# Approximate values from a learned model (not first-principles results)

When YSeO4F (space group C2/m) is calculated with ML-r2SCAN, the low-frequency dielectric constant is 7.3.